Machine-learning estimates, not calculations

estimated r²SCAN+rVV10 predicts that cubic TbHg(100)/L10 NbIr(110) has a work per unit area to separate the interface into two free surfaces of 3.5 J/m2.